| Formula | Symmetry | Functional | Density [g/cm³] |
|---|---|---|---|
| Cs15Ga9Ni5B3 | P3m1 | ML-r2SCAN | 3.99 |